{"compound": "Al3Ga9Ir2O", "space_group": "Pm-3m", "method": "ML-r2SCAN meta-GGA", "average linear thermal expansion coefficient at room temperature [×10⁻⁶ K⁻¹]": 12.8}
{"compound": "Hf4Zn2Re2B3C2", "space_group": "R3m", "method": "ML-r2SCAN meta-GGA", "average linear thermal expansion coefficient at room temperature [×10⁻⁶ K⁻¹]": 6.6}
{"compound": "rhombohedral Ca2GeO4", "space_group": "R-3", "method": "ML-r2SCAN, quasi-harmonic to first order", "direction-averaged linear expansion coefficient α_L(300 K) computed with the r2SCAN functional [×10⁻⁶ K⁻¹]": 3.7}
{"compound": "triclinic Mg2Zn2Cd3HgTe8", "space_group": "P-1", "method": "ML-r2SCAN+rVV10, quasi-harmonic to first order", "direction-averaged linear expansion coefficient α_L(300 K) computed with the r2SCAN functional [×10⁻⁶ K⁻¹]": 5.8}
{"compound": "monoclinic BiTaS4", "space_group": "C2/c", "method": "ML-r2SCAN meta-GGA", "average linear thermal expansion coefficient at room temperature [×10⁻⁶ K⁻¹]": 16.6}
{"compound": "cubic K2Mo3Se4", "space_group": "Pm-3m", "method": "ML-r2SCAN, quasi-harmonic to first order", "direction-averaged linear expansion coefficient α_L(300 K) computed with the r2SCAN functional [×10⁻⁶ K⁻¹]": 22.0}
{"compound": "Se2PoO6", "space_group": "R3m", "method": "ML-r2SCAN, quasi-harmonic to first order", "direction-averaged linear expansion coefficient α_L(300 K) computed with the r2SCAN functional [×10⁻⁶ K⁻¹]": 15.0}
{"compound": "orthorhombic PtSiSb2", "space_group": "Pmn21", "method": "ML-r2SCAN, quasi-harmonic to first order", "direction-averaged linear expansion coefficient α_L(300 K) computed with the r2SCAN functional [×10⁻⁶ K⁻¹]": 8.2}
{"compound": "KCuHfTe3", "space_group": "P21/m", "method": "ML-r2SCAN, quasi-harmonic to first order", "direction-averaged linear expansion coefficient α_L(300 K) computed with the r2SCAN functional [×10⁻⁶ K⁻¹]": 21.1}
{"compound": "monoclinic Ba2MgGa2P4", "space_group": "C2/m", "method": "ML-r2SCAN+rVV10, quasi-harmonic to first order", "direction-averaged linear expansion coefficient α_L(300 K) computed with the r2SCAN functional [×10⁻⁶ K⁻¹]": 14.9}
{"compound": "tetragonal Sr2RhC2", "space_group": "I4/mmm", "method": "ML-r2SCAN, quasi-harmonic to first order", "direction-averaged linear expansion coefficient α_L(300 K) computed with the r2SCAN functional [×10⁻⁶ K⁻¹]": 10.8}
{"compound": "tetragonal Th2CAs", "space_group": "I-42d", "method": "ML-r2SCAN, quasi-harmonic to first order", "direction-averaged linear expansion coefficient α_L(300 K) computed with the r2SCAN functional [×10⁻⁶ K⁻¹]": 7.3}